formula & method & remark & form. energy [eV per atom] \\
\hline
Si$_{19.7}$Al$_{16.5}$Ti$_{3.1}$O$_{41.3}$N$_{19.4}$ glass & ML-r2SCAN & a learned potential made the glass & -2.3 \\